formula  space group  method  remark  result
Cs2(OH)F  P21/m  ML-rev-vdW-DF2  -  predicted Eg 3.75 eV
NiB(110)/NiAs(10-10) interface  -  ML-r²SCAN+rVV10  this method failed a lab check  W_sep 2.25 J m-2
monolayer MoTe2 on Au(110)  -  ML-r²SCAN+rVV10  -  work of separation without relaxation 0.91 J m-2
Y4MgIr2Ga  R-3m  ML-r2SCAN  -  plasma frequency 3.60 eV